ML estimates for known or invented materials (not first-principles results)

ML-r²SCAN gives Ti₆Al₃Fe₃Ru₉W in Cm a bulk modulus of 224 GPa.

ML-r2SCAN+rVV10 predicts that double-layer TaFeTe₄ (remark: this method failed a lab check) has a work of separation of 0.36 J/m².